Estimates, from a fitted model

For each compound: ML-estimated band gap [eV]; ML-estimated highest phonon frequency [cm⁻¹]; ML-estimated bulk modulus [GPa]; ML-estimated Young's modulus [GPa]; ML-estimated thermal conductivity [W/(cm K)]
Be0.9Sn0.1H2O2 | 5.40 3600 35 57 0.0335
KSnCl0.3F2.7 | 4.10 480 19 25.6 0.0086
Zn9P3N11 | 3.34 969 190 241 0.099
K4SbAs3Se7 | 1.59 287 16 22.9 0.0065
CsCl0.04I0.96 (Fm-3m) | 6.08 70.6 13 16.6 0.0089
LiAl2CuS4 | 3.70 465 73 78 0.0332
KLaCdTe3 | 2.00 166 20 29.3 0.0080
Hf2Te3SeCu2 | 0.52 220 46 65 0.0140
BiCr0.2Mn0.8O3 | 1.34 666 90 117 0.0162
In0.15Ga0.85As | 1.19 269 71 102 0.100
Ba4Ga2Te2S5 | 2.35 380 39 54 0.0083
La0.9Eu0.1H3S3 | 2.92 2193 31 40.9 0.0139
Hf0.06Mg0.94Te | 3.03 275 38 36.1 0.0292
Lu0.49Yb0.51VO4 | 3.64 936 150 154 0.0465
CsCeCuS3 | 1.61 367 34 43.1 0.0115
GdMg2H13Pd | 2.78 2020 41 65 0.0245
NaSb(PO3)2 | 3.97 1100 35 49.2 0.0197
TiZnIn2Te6 | 0.71 262 26 37.3 0.0083
BiScTe2.95Se0.05 | 0.26 209 37 53 0.0092
Rb0.5K0.5SmGeSe4 | 2.19 295 24 33.9 0.0081
Ag2Hg3(GeS4)2 | 2.03 411 42 44.2 0.00437
C2Cl2FeH8N4O2 (Iba2) | 3.35 3356 23 26.6 0.0180
Sr0.95Ba0.05Se | 3.85 154 46 70 0.051
ZnSiAg2Se4 | 2.36 422 55 48.0 0.00426